Approximate values from a learned model for materials that may not exist

| Formula | Symmetry | Case | Functional | Remark | Result |
|---|---|---|---|---|---|
| PbScPuO₆ | P3̄1c | Cl_O defect, at the defect's most favorable μ limit | ML-r2SCAN with HSE06 band edges | further charges may be stable | midgap formation energy 1.2 eV |
| Sr₂₄Hf₅ZrO₃₆ | P3̄ | Hfᵢ defect, at the defect's most favorable μ limit | ML-r2SCAN with HSE06 band edges | further charges may be stable | midgap formation energy -1.3 eV |
| lithium aluminum telluride | I4̄2d | Si_Al defect, at the defect's most favorable μ limit | ML-r2SCAN+rVV10 with HSE06 band edges | further charges may be stable | midgap formation energy 0.9 eV |
| Mg₃Zn₄Cd₂S₉ | Fdd2 | Al_Zn defect, at the defect's most favorable μ limit | ML-r2SCAN with HSE06 band edges | further charges may be stable | midgap formation energy -0.5 eV |
| As₂O₂Cl₆ | P2₁/c | Sᵢ defect | an ML model of the study of a defect (r2SCAN+rVV10, against HSE06's band edges) | further charges may be stable | E_f(defect) at E_F = (E_V + E_C)/2 for the most favorable chemical potentials 1.7 eV |
| Na₃InP₂ | P2₁/c | Na_In defect, at the defect's most favorable μ limit | ML-r2SCAN with HSE06 band edges | further charges may be stable | midgap formation energy 1.3 eV |
| NaZn₄AuSc₂O₈ | R3̄m | Hᵢ defect, at the defect's most favorable μ limit | ML-r2SCAN with HSE06 band edges | further charges may be stable | midgap formation energy 1.6 eV |
| Cs4Cd2GaVSe8 | C2 | Cd on Cs's site, in the growth that favours it most | ML-r2SCAN+rVV10 with HSE06 band edges | further charges may be stable | midgap formation energy 1.2 eV |